Estimated by a model fitted to DFT

4H-SiC (space group P63mc), interstitial F atom as a nearest neighbour of Sn substituting for Si
functional: ML-estimated HSE06
remark: shallow levels aren't counted
ε(+1/-1) − E_V: 0.84 eV

α-Al2O3, Sb on the Al sublattice next to the O interstitial
functional: estimated HSE06
remark: shallow levels aren't counted
thermodynamic -2/-4 level above the valence band: 7.59 eV

monoclinic HfO2 (space group P21/c), interstitial copper beside a vacancy on the hafnium site
functional: surrogate HSE06
remark: shallow levels aren't counted
thermodynamic -2/-3 level above the valence band: 3.59 eV